Crystal  Space group  Functional  Young's modulus [GPa]
Pt₂OsTm  Pnma, orthorhombic  ML-DFT-r2SCAN  209